formula  symmetry  theory  vibrational free energy (600 K) [meV/atom]
Y2HfSe5  Pnma  ML-r2SCAN  -179
Sm2TiO5  Pnma  ML-r2SCAN  -55
LaYSb  I4/mmm  ML-r2SCAN+rVV10  -221
Fr2VCoF12  P31m  ML-r2SCAN+U  -123
Na3CoS2  P42/mnm  ML-r2SCAN  -153
CoAl4Ac2O10  P21/c  ML-r2SCAN+U  -32
Sc6Zn7  R-3m  ML-r2SCAN  -162
Al2Ga2SnO7  Pmn21  ML-r2SCAN  -34
Mg2GaO4  P21/c  ML-r2SCAN+U  -28
ZnTeSe4  P2/m  ML-r2SCAN+rVV10  -207
La2ScInS6  R3  ML-r2SCAN  -151
LaScAg2Te2Se2  P21/c  ML-r2SCAN+rVV10  -224
Na2SiAs2  Ibam  ML-r2SCAN  -163
NaIn2CuAs2Se7  P-1  ML-r2SCAN+rVV10  -203
Ag2HgSiS3Se  Cm  ML-r2SCAN+rVV10  -187
HoHf2Cd3FeCu  I41md  ML-r2SCAN  -209